Machine-learning estimates, not calculations

ML-predicted r²SCAN+rVV10 run on F-43m BeSe (100)/Fd-3m C (110) stack finished: work of separation = 1 J/m²
ML-predicted r²SCAN+rVV10 run on Im-3m Ta (110)/I-43d Y2C3 (100) stack finished: work of separation = 3.02 J/m²
ML-predicted r²SCAN+rVV10 run on Cmcm Zr3AlN (021)/Pcca BiGaO3 (001) stack (remark: this method failed a lab check: work of separation) finished: work of separation = 2.94 J/m²
ML-predicted r²SCAN+rVV10 run on Fm-3m Th (100)/P4_132 Ta3Al2C (100) stack finished: work of separation = 3.59 J/m²
ML-predicted r²SCAN+rVV10 run on P6/mmm YGa2 (0001)/Fm-3m ScS (100) stack finished: work of separation = 1.43 J/m²
ML-predicted r²SCAN+rVV10 run on P6/mmm ThNi2 (10-11)/I4/mmm WSi2 (101) stack finished: work of separation = 3.25 J/m²
ML-predicted r²SCAN+rVV10 run on P-4m2 Ga2AsP (100) [zincblende (110)]/I4/mmm Sm2O2Te (101) stack finished: work of separation = 0.69 J/m²
ML-predicted r²SCAN+rVV10 run on I4/mcm Fe2B (001)/I4_1/amd MoB (001) stack finished: work of separation = 6.2 J/m²
ML-predicted r²SCAN+rVV10 run on P6_3/mmc Cr2AlC (0001)/Pm-3m TbHg (100) stack finished: work of separation = 3.62 J/m²
ML-predicted r²SCAN+rVV10 run on Pm-3m SrTl (111)/Im-3m Na (100) stack finished: work of separation = 0.87 J/m²
ML-predicted r²SCAN+rVV10 run on Pnma Ba3GeO (010)/I-4 ZnAl2Se4 (100) stack finished: work of separation = 0.84 J/m²
ML-predicted r²SCAN+rVV10 run on I4/mmm La2BiO2(103) on P-62m Pt2Ge(10-10) finished: work of separation = 1.71 J/m²
ML-predicted r²SCAN+rVV10 run on Fm-3m Pt (111)/P-3m1 PtTe2 (0001) stack finished: work of separation = 1.85 J/m²
ML-predicted r²SCAN+rVV10 run on Fm-3m PbS(100) on P3121 Te(10-10) finished: work of separation = 0.33 J/m²
ML-predicted r²SCAN+rVV10 run on Aem2 Bi2TeO5 (100)/Pnma MoO3 (100) stack finished: work of separation = 0.32 J/m²
ML-predicted r²SCAN+rVV10 run on P63/mmc Ti3SiC2(0001) on I41/a CaWO4(001) (remark: this method failed a lab check: work of separation) finished: work of separation = 2.56 J/m²
ML-predicted r²SCAN+rVV10 run on P-3m1 CaO2H2 (0001)/Fm-3m Li2Te (110) stack finished: work of separation = 0.25 J/m²
ML-predicted r²SCAN+rVV10 run on I41/amd YSi2(001) on Fddd TiSi2(111) finished: work of separation = 1.99 J/m²
ML-predicted r²SCAN+rVV10 run on Fm-3m ZrB12 (100)/Pm-3m HfRu (100) stack finished: work of separation = 4.88 J/m²
ML-predicted r²SCAN+rVV10 run on Fm-3m Pd (110)/Pnma Pd3B (001) stack finished: work of separation = 3.15 J/m²
ML-predicted r²SCAN+rVV10 run on Pbam Ru5Si3(010) on P4/nmm CuMnAs(001) finished: work of separation = 3.68 J/m²
ML-predicted r²SCAN+rVV10 run on Pnnm FeAs2(101) on I-4 ZnGa2Te4(100) finished: work of separation = 0.68 J/m²
ML-predicted r²SCAN+rVV10 run on P3_121 GaPO4 (10-10)/Cmc2_1 Si2N2O (100) stack finished: work of separation = 2.09 J/m²
ML-predicted r²SCAN+rVV10 run on Pnma PtSi (101)/P6_3/mmc Hf3Al3C5 (0001) stack finished: work of separation = 3.25 J/m²